Compound & Space group & Functional & Result \\
\hline
monoclinic Mg3OF4 & Cc, no. 9 & ML-r2SCAN shifted to the HSE06 gap & direct optical absorption onset E_onset at 1 μm⁻¹ 6.62 eV \\
triclinic Cr2Cu3BaSb2O12 & P-1, no. 2 & ML-r2SCAN+U & E_form (SOC) -1.78 eV atom⁻¹ \\
Hg4InC2Au & P-6m2 & ML-r²SCAN & volume-normalised absorption cross-section of a small spherical particle in water over 400–700 nm 14.6 μm²/μm³ \\
orthorhombic AlYRa2Se5 & Pnnm, no. 58 & ML-r2SCAN+rVV10 shifted to the HSE06 gap & predicted absorption onset relative to the band gap 0.492 eV \\
monoclinic TlInO4H2 & Pm, no. 6 & ML-r²SCAN & density 7.39 g/cm³ \\
hexagonal RhGaO3 & P63/mmc, no. 194 & ML-r²SCAN & V/N 10.4 Å³ per atom \\
trigonal Ga3ICl7 & P3m1, no. 156 & ML-r2SCAN+rVV10 & cohesive energy of the solid 2.95 eV atom⁻¹ \\
monoclinic MgScTl2S4 & P2/m, no. 10 & ML-r2SCAN+rVV10 shifted to the HSE06 gap & limiting efficiency of a 0.5-micrometre-thick solar cell based on the direct absorption spectrum 9.7 % \\
tetragonal Fe5Ta4Zr & P4/mmm, no. 123 & ML-r²SCAN & spin polarization at the Fermi level 60 % \\
monoclinic Ga4Cu5Mg & P21/c, no. 14 & ML-r²SCAN & minimum plasma energy ħω_p 5.79 eV \\
Na5Sr4SnSb3 & P-42m & ML-r²SCAN & density 3.83 g/cm³ \\
Ti4CoPd3 & P4/mmm & ML-r²SCAN & C66 36.1 GPa \\
tetragonal PtPd5In2Zr4 & I-4m2, no. 119 & ML-r²SCAN & lowest bare plasma energy over all polarisations 1.88 eV \\
orthorhombic Li4NiS3 & Cmcm, no. 63 & ML-HSE06 & predicted SOC-corrected band gap 2.23 eV \\
tetragonal Hf3Si8 & P4/mmm, no. 123 & ML-r²SCAN & density of states at the Fermi level 0.342 per eV per atom \\
tetragonal ZrNbAsP & P4/mmm, no. 123 & ML-r²SCAN & minimum plasma energy ħω_p 5.11 eV \\